Surrogate-model predictions

Calculations on Fe on interstitial sites carrying total charge +3 in 4H-SiC with ML-r2SCAN yield a migration barrier of 2.77 eV.